Compound & Space group & Method & Result \\
\hline
GaNaSe$_{2}$ & R$\bar{3}$m & ML-r2SCAN+rVV10 & shear modulus of elasticity 28.1 GPa \\
ScAsO$_{4}$ (scandium arsenate) & Cmmm & ML-r2SCAN+U, with HSE06's ε∞ & low-frequency dielectric constant 23.0 \\